Estimated by a model fitted to DFT

At the surrogate r2SCAN+rVV10 level, Ni3P(110) deposited on BaNb4O6(100) shows a work of separation of 2.68 J/m².
According to surrogate r2SCAN+rVV10, Pm-3n Cr3Si(110) on I-42d AgGaTe2(110) (remark: this method failed a lab check: work of separation) has a work of separation of 3.19 J/m².
At the surrogate r2SCAN+rVV10 level, LaH2(111) deposited on Mg3Sb2(0001) (remark: this method failed a lab check: work of separation) shows a work of separation of 1.22 J/m².
At the surrogate r2SCAN+rVV10 level, Pd(111) on top of LaInO3(010) (orthorhombic perovskite type) (remark: this method failed a lab check: a work of adhesion's change between two substrates) shows a work of separation of 1.96 J/m².
At the surrogate r2SCAN+rVV10 level, V2AlC(0001) deposited on ScPt3(111) shows a work of separation of 5.6 J/m².
According to surrogate r2SCAN+rVV10, TiAl(101) deposited on NaLuS2(0001) (remark: this method failed a lab check: work of separation) has a work of separation of 0.49 J/m².
At the surrogate r2SCAN+rVV10 level, I-42d SiO2(100) on P63/mmc LiNbO2(0001) shows a work of separation of 1.27 J/m².
According to surrogate r2SCAN+rVV10, Pd(100) deposited on Zr3AlN(010) has a work of separation of 5.28 J/m².
According to surrogate r2SCAN+rVV10, MgV2O6(001) deposited on Ag2O(110) has a work of separation of 0.65 J/m².
At the surrogate r2SCAN+rVV10 level, Ta2B(101) deposited on body-centered cubic W(110) shows a work of separation of 5.02 J/m².
According to surrogate r2SCAN+rVV10, MoGe2(100) deposited on BaMg2As2(10-11) (remark: this method failed a lab check: work of separation) has a work of separation of 1.06 J/m².
At the surrogate r2SCAN+rVV10 level, P63/mmc RhTe(10-11) on Fm-3m Fe3Si(110) shows a work of separation of 2.93 J/m².
According to surrogate r2SCAN+rVV10, V3Sn(100) deposited on V6Si5(010) has a work of separation of 4.67 J/m².
According to surrogate r2SCAN+rVV10, PdGa(100) deposited on PrPt2(100) has a work of separation of 2.61 J/m².
According to surrogate r2SCAN+rVV10, Na(111) deposited on Be(0001) has a work of separation of 1.22 J/m².
According to surrogate r2SCAN+rVV10, Co2MnSi(211) deposited on ScPd3(100) has a work of separation of 3.76 J/m².